Surrogate-model predictions

Compound & Functional & Remark & Work of separation W_sep [J m-2] \\
\hline
t-ZrO2(001)/tetragonal CaMoO4(001) interface & ML-predicted r2SCAN+rVV10 & - & 2.5 \\
tetragonal Mo5Si3(101)/tetragonal NbPd3(112) interface & ML-predicted r2SCAN+rVV10 & - & 4.2 \\
orthorhombic Hf3AlN(001)/NaCl-type TbAs(100) interface & ML-predicted r2SCAN+rVV10 & - & 2 \\
body-centered cubic Li(110)/tetragonal Ti5Si4(001) interface & ML-predicted r2SCAN+rVV10 & - & 2 \\
P63/mcm Zr5Al3C(10-11) on Pm-3m RuAl(110) & ML-predicted r2SCAN+rVV10 & - & 3.8 \\
cubic Ti2C(111)/β-MoTe2(001) interface & ML-predicted r2SCAN+rVV10 & - & 2.5 \\
Pm-3n W(111) on P-3m1 Li2CeN2(0001) & ML-predicted r2SCAN+rVV10 & this method failed a lab check: work of separation & 2.8 \\
trigonal Ti6O(0001)/hexagonal VP(10-10) interface & ML-predicted r2SCAN+rVV10 & - & 4.4 \\
film of Be(0001) on NaCl(110) (rock salt type) & ML-predicted r2SCAN+rVV10 & this method failed a lab check: a work of adhesion's change between two substrates & 0.4 \\
L12 ThRh3(110)/cubic Na2Se(111) interface & ML-predicted r2SCAN+rVV10 & this method failed a lab check: work of separation & 1.2 \\
film of Fe(110) on Ni2Si(100) (Co2Si type) & ML-predicted r2SCAN+rVV10 & this method has passed no lab check, and failed one on pairs that react & 4.3 \\
hexagonal Be(10-10)/rhombohedral CaCN2(01-12) interface & ML-predicted r2SCAN+rVV10 & this method failed a lab check: work of separation & 1.2 \\
Pnma GeSe(001) on Pnma MoO3(100) & ML-predicted r2SCAN+rVV10 & - & 0.2 \\
cubic Ar(111)/tetragonal Ca3BN3(110) interface & ML-predicted r2SCAN+rVV10 & - & 0.1 \\
body-centered cubic Li(110)/rhombohedral RbYS2(10-14) interface & ML-predicted r2SCAN+rVV10 & this method failed a lab check: work of separation & 0.6 \\
film of Fe(110) on Ta2Si(112) (CuAl2 type) & ML-predicted r2SCAN+rVV10 & this method has passed no lab check, and failed one on pairs that react & 4.4 \\